Machine-learning estimates for possibly hypothetical materials (not calculations)

Compound; Space group; Case; Method; Remark; Result
CaGaO(BO3); Ccc2, #37; Ni_Ca center, optimal growth conditions for forming the defect; ML-r2SCAN with HSE06 band edges; further charges may be stable; formation energy with Fermi level in mid gap 1.20 eV
TiO2; P4_2/mnm, #136; Mn_Ti center, optimal growth conditions for forming the defect; ML-r2SCAN with HSE06 band edges; further charges may be stable; formation energy with Fermi level in mid gap 0.03 eV
CaGaB3O7; Pc, #7; Ga_B center; an ML model of the study of a defect (r2SCAN, against HSE06's band edges, with one trapped carrier's self-interaction removed); further charges may be stable; defect's formation energy in mid-gap, under the growth that favours it 1.23 eV
Y2Ti9Si3Ge2O30; Immm; O vacancy, in the growth that favours it most; ML-r2SCAN with HSE06 band edges; further charges may be stable; formation energy with Fermi level in mid gap 1.44 eV
Zn2P2S6; C2/m, #12; Li_S center, optimal growth conditions for forming the defect; ML-r2SCAN+rVV10 with HSE06 band edges; further charges may be stable; formation energy with Fermi level in mid gap 1.48 eV
Ag2HgGeTe2S2; C2, #5; H_i center; an ML model of the study of a defect (r2SCAN+rVV10, against HSE06's band edges); further charges may be stable; defect's formation energy in mid-gap, under the growth that favours it 1.00 eV
CdTe; R-3m, #166; Sc_Cd center, optimal growth conditions for forming the defect; ML-r2SCAN+rVV10 with HSE06 band edges; further charges may be stable; formation energy with Fermi level in mid gap 0.62 eV
MgS; F-43m; Cu on Mg's site, in the growth that favours it most; ML-r2SCAN with HSE06 band edges; further charges may be stable; formation energy with Fermi level in mid gap 0.64 eV
ErPO4; I41/amd; N on O's site, in the growth that favours it most; ML-r2SCAN with HSE06 band edges; further charges may be stable; formation energy with Fermi level in mid gap 1.13 eV
Ba5Sb4; Cmce, #64; Te_Sb center, optimal growth conditions for forming the defect; ML-r2SCAN+rVV10 with HSE06 band edges; further charges may be stable; formation energy with Fermi level in mid gap 0.33 eV
HgCd2S3; Cc, #9; P_S center; an ML model of the study of a defect (r2SCAN+rVV10, against HSE06's band edges); further charges may be stable; defect's formation energy in mid-gap, under the growth that favours it 1.60 eV
scheelite-type CaZnF4; -; H_i center, optimal growth conditions for forming the defect; ML-r2SCAN with HSE06 band edges; further charges may be stable; formation energy with Fermi level in mid gap 0.77 eV
ZnO; F-43m; Sr on O's site, in the growth that favours it most; ML-r2SCAN with HSE06 band edges; further charges may be stable; formation energy with Fermi level in mid gap 2.65 eV
ordered Sn0.25Ge0.75Te; R3m, #160; H_i center; an ML model of the study of a defect (r2SCAN+rVV10, against HSE06's band edges); further charges may be stable; defect's formation energy in mid-gap, under the growth that favours it 1.45 eV
CrSi4O11; P1, #1; B_Si center, optimal growth conditions for forming the defect; ML-r2SCAN with HSE06 band edges; further charges may be stable; formation energy with Fermi level in mid gap 1.37 eV
MgSiAs2; I-42d; S on As's site, in the growth that favours it most; ML-r2SCAN with HSE06 band edges; further charges may be stable; formation energy with Fermi level in mid gap 1.49 eV